Machine-learning estimates, not calculations

Im-3m Fe(110) on F-43m InSb(110) / ML-r2SCAN+rVV10 (remark: this method failed a lab check: work of separation) / ideal work of separation 2 J/m2
CaAg (001) (Cmcm) on top of NbGe2 (10-10) (P6222) / ML-r2SCAN+rVV10 / ideal work of separation 1.8 J/m2
Im-3m Li(100) on P213 ZrOS(100) / ML-r2SCAN+rVV10 (remark: this method failed a lab check: work of separation) / ideal work of separation 2.1 J/m2
Sr2Nb5O9 (001) (P4/mmm) on top of CaCl2 (010) (Pnnm) / ML-r2SCAN+rVV10 (remark: this method failed a lab check: work of separation) / ideal work of separation 0.8 J/m2
CaO2 (001) (I4/mmm) on top of Li3Sb (100) (Fm-3m) / ML-r2SCAN+rVV10 / ideal work of separation 1.1 J/m2
SiTe2 (0001) (P-3m1) on top of LaRhO3 (110) (Pnma) / ML-r2SCAN+rVV10 (remark: this method failed a lab check: work of separation) / ideal work of separation 1.1 J/m2
ScAlN2 (100) (Pmc21) [wurtzite (11-20)] on top of AgCu2PS4 (010) (Pmn21) / ML-r2SCAN+rVV10 / ideal work of separation 1.1 J/m2
Pm-3m NdZn(100) on P3112 V6C5(0001) / ML-r2SCAN+rVV10 / ideal work of separation 3.8 J/m2
TaP (001) (I41md) on top of ScAl3C3 (0001) (P63/mmc) / ML-r2SCAN+rVV10 (remark: this method failed a lab check: work of separation) / ideal work of separation 2.8 J/m2
Fm-3m LaH2(111) on Fm-3m SrF2(111) / ML-r2SCAN+rVV10 (remark: this method failed a lab check: work of separation) / ideal work of separation 1 J/m2
Zr3Te (110) (I-4) on top of ZrNi3 (10-10) (P63/mmc) / ML-r2SCAN+rVV10 / ideal work of separation 4.4 J/m2
LiTl (110) (Pm-3m) on top of CaCl2 (100) (Pnnm) / ML-r2SCAN+rVV10 (remark: this method failed a lab check: work of separation) / ideal work of separation 0.3 J/m2
YP (100) (Fm-3m) on top of CoAl2O4 (100) (Fd-3m) / ML-r2SCAN+rVV10 (remark: this method failed a lab check: work of separation) / ideal work of separation 2 J/m2
Ta (110)/SnO (001) interface / ML-r2SCAN+rVV10 (remark: this method failed a lab check: a work of adhesion's change between two substrates) / ideal work of separation 1.6 J/m2
NiTe2 (0001) (P-3m1) on top of MgCu2 (111) (Fd-3m) / ML-r2SCAN+rVV10 / ideal work of separation 1.5 J/m2
Sn (100)/Mo-terminated Mo3Si (110) interface / ML-r2SCAN+rVV10 (remark: this method has passed no lab check, and failed one on pairs that react) / ideal work of separation 3.1 J/m2
CoPt (001) (P4/mmm) on top of TiAl (101) (P4/mmm) / ML-r2SCAN+rVV10 / ideal work of separation 4.9 J/m2
RuAl (111) (Pm-3m) on top of RbAlF4 (001) (P4/mbm) / ML-r2SCAN+rVV10 (remark: this method failed a lab check: work of separation) / ideal work of separation 0.3 J/m2
P213 RhSi(110) on Pnma Sb2Se3(100) / ML-r2SCAN+rVV10 (remark: this method failed a lab check: work of separation) / ideal work of separation 0.7 J/m2
K (110)/MgTiO3 (10−14) interface / ML-r2SCAN+rVV10 (remark: this method failed a lab check: a work of adhesion's change between two substrates) / ideal work of separation 0.7 J/m2
Pnma PtSi(100) on P63/mmc Hf(10-11) / ML-r2SCAN+rVV10 / ideal work of separation 4.2 J/m2
Pm-3m PdCu3(100) on I41/amd TiO2(112) / ML-r2SCAN+rVV10 (remark: this method failed a lab check: work of separation) / ideal work of separation 1 J/m2
P4/mmm NbRu(110) on Fm-3m PbS(100) / ML-r2SCAN+rVV10 (remark: this method failed a lab check: work of separation) / ideal work of separation 2.4 J/m2
In (101)/Mo5Si3 (101) interface / ML-r2SCAN+rVV10 (remark: this method has passed no lab check, and failed one on pairs that react) / ideal work of separation 2.3 J/m2
Y2BiO2 (101) (I4/mmm) on top of TiSi (110) (Pnma) / ML-r2SCAN+rVV10 / ideal work of separation 1.3 J/m2
Y4C5 (110) (Pbam) on top of PdGe (111) (Pnma) / ML-r2SCAN+rVV10 / ideal work of separation 2.2 J/m2
VN (100) (Fm-3m) on top of NbN (100) (Fm-3m) / ML-r2SCAN+rVV10 / ideal work of separation 1.5 J/m2
Ti3AlN (100) (Pm-3m) on top of SrS (100) (Fm-3m) / ML-r2SCAN+rVV10 (remark: this method failed a lab check: work of separation) / ideal work of separation 1.2 J/m2
NiSi (111) (Pnma) on top of RbH (110) (Fm-3m) / ML-r2SCAN+rVV10 (remark: this method failed a lab check: work of separation) / ideal work of separation 1.6 J/m2
Ti2GaN (0001) (P63/mmc) on top of RuAl (100) (Pm-3m) / ML-r2SCAN+rVV10 / ideal work of separation 6.1 J/m2
Pd7Se4 (010) (P21212) on top of YSF (0001) (P63/mmc) / ML-r2SCAN+rVV10 (remark: this method failed a lab check: work of separation) / ideal work of separation 0.5 J/m2
CuAl (001) (C2/m) on top of Co2MnGe (100) (Fm-3m) / ML-r2SCAN+rVV10 / ideal work of separation 4.5 J/m2